Neural-network predictions for possibly hypothetical materials (not first-principles results):

* Ac2SnBr2 (P-3m1): ML-r2SCAN+rVV10 estimated band gap 0.58 eV
* a-Si20.3Al12.9Ge8.3O22.2N36.3: ML-r2SCAN+rVV10 (remark: a learned potential made the glass) density 3.35 g/cm³
* La2PbO4 (Pnma), (011) surface plane, from the bulk band edges: ML-r²SCAN ionization energy 4.76 eV
* crystalline TiZrN2 on top of a-Al2O3: ML-r²SCAN (remark: a learned potential made the glass) unrelaxed work of separation 1.57 J/m²
* bcc Cr, dilute limit of Si doping: ML-r²SCAN heat of solution from its element -0.51 eV
* amorphous Ge3Te65Se32: ML-r2SCAN+rVV10 (remark: a learned potential made the glass) Young's modulus 17.6 GPa
* Ca2SnO4 (010) on top of As2Se3 (010): ML-r2SCAN+rVV10 with HSE06 band edges valence offset (film less substrate) -2.10 eV
* M'-GdTaO4, Ta_i center: ML-HSE (remark: further charges may be stable) transition level above valence band (+1/0) 4.41 eV
* V5CoPb2SO12 (Cc), at 300 K: ML-r2SCAN+U isotopically pure lattice thermal conductivity 1.95 W/(m K)
* Ca4MgO5 (I4), Li_i center: an ML model of the study of a defect (r2SCAN, against HSE06's band edges) (remark: further charges may be stable) defect's formation energy in mid-gap, under the growth that favours it 0.57 eV
* La4Pt5Mg2 (P2/m): ML-r²SCAN bulk modulus 80 GPa
* Bi2Sn3S6 (C2/m): ML-r2SCAN+rVV10 mean electron effective mass 0.252 m_e
* amorphous germanium-arsenic-selenium-sulfur (10 at.% Ge, 10 at.% As, 25 at.% Se and 55 at.% S): an ML model of a learned potential density 2.91 g/cm³
* Pb (111)/AlGaN2 (100) [wurtzite (11-20)] Schottky contact: ML-r2SCAN+rVV10 with HSE06 band edges (remark: this method failed a lab check) electron barrier 1.88 eV
* C3H6F3O3AsSe2 (P-1): ML-r2SCAN+rVV10 mean electron effective mass 2.21 m_e
* Na5Y3Lu2C10O30 (Cm): ML-r²SCAN shear modulus 32.5 GPa
* Nb2Pd3Se8 (Pbam), interstitial H, in the growth that favours it most: ML-r2SCAN with HSE06 band edges (remark: further charges may be stable) formation energy with Fermi level in mid gap 1.07 eV
* V in W at 750 K: ML-r²SCAN free energy of segregation to grain boundaries -0.16 eV
* Lu3InIrS7 (I4/mcm): ML-r²SCAN mean lattice thermal conductivity with one isotope of each element at 300 K by the Boltzmann equation in r2SCAN 1.50 W/(m K)
* film of Ru (0001) on ZrO2-terminated cubic perovskite-structured BaZrO3 (001): ML-r2SCAN+rVV10 with HSE06 band edges electron barrier 1.79 eV
* PtBi/β-Ga2O3 (100) Schottky contact: ML-r²SCAN interface energy 1.08 J/m²
* Ca3HfO5 (I4/mcm): ML-r2SCAN+rVV10 estimated band gap 3.35 eV
* Re (0001)/KH (100) Schottky contact: ML-r2SCAN+rVV10 with HSE06 band edges (remark: this method failed a lab check) electron barrier 0.55 eV
* HfZr2Nb3Tc3Ag3 (F-43m): ML-GGA-PBEsol shear modulus 50 GPa
* SrLa4Al6O16 (Pm), (11-2) surface plane: ML-r²SCAN surface energy 1.52 J/m2
* Y2NiIn8 (P4/mmm): ML-r²SCAN plasma frequency 4.88 eV
* single-layer BiOI supported on HfN (100): ML-r2SCAN+rVV10 with HSE06 band edges (remark: this method failed a lab check) electron barrier -0.86 eV
* crystalline MoVN2 on top of a-ZrO2, with 2 O/nm² at the interface: ML-r²SCAN (remark: a learned potential made the glass) unrelaxed work of separation 3.19 J/m²
* OZr4N2S (P-6m2): ML-r²SCAN formation energy -2.03 eV/atom
* YGa6/AlN (10-10) Schottky contact: ML-r²SCAN interface energy 1.55 J/m²
* Hf4AlIrPdRh (P2/m): ML-r²SCAN formation energy -0.77 eV/atom
* amorphous Co62B23Al15: ML-r²SCAN (remark: a learned potential made the glass; the modulus is about 15% above a fully relaxed glass's) Young's modulus 186 GPa